{"formula": "yttrium oxyselenide (Y2O2Se)", "sg": "P6_3/mmc", "xc": "ML-r2SCAN", "binding energy of the electron polaron [meV]": 83}
{"formula": "BaCdOS", "sg": "P63mc", "xc": "ML-r2SCAN", "binding energy of the electron polaron [meV]": 51}
{"formula": "CdS2", "sg": "Pa-3", "xc": "ML-r2SCAN", "binding energy of the electron polaron [meV]": 33}
{"formula": "KN6", "sg": "Fddd", "xc": "ML-r2SCAN", "binding energy of the electron polaron [meV]": 193}
{"formula": "HgMg7S32Zn24", "sg": "Cm", "xc": "ML-r2SCAN", "binding energy of the electron polaron [meV]": 30}
{"formula": "Sn5O6", "sg": "P21/c", "xc": "ML-r²SCAN+rVV10 and r²SCAN", "binding energy of the electron polaron [meV]": 59}
{"formula": "CdAl2Se4", "sg": "I-4", "xc": "ML-r2SCAN", "binding energy of the electron polaron [meV]": 19}
{"formula": "MgS8Zn7", "sg": "P4_2mc", "xc": "ML-r²SCAN+rVV10 and r²SCAN", "binding energy of the electron polaron [meV]": 25}
{"formula": "GeMg2S3", "sg": "P-3m1", "xc": "ML-r2SCAN", "binding energy of the electron polaron [meV]": 54}
{"formula": "Cd2MgS3", "sg": "Imm2", "xc": "ML-r²SCAN+rVV10 and r²SCAN", "binding energy of the electron polaron [meV]": 28}
{"formula": "Ag2BeHfTe4", "sg": "I-4", "xc": "ML-r²SCAN+rVV10 and r²SCAN", "binding energy of the electron polaron [meV]": 9}
{"formula": "mercury tungstate (HgWO4)", "sg": "Cmcm", "xc": "ML-r2SCAN", "binding energy of the electron polaron [meV]": 110}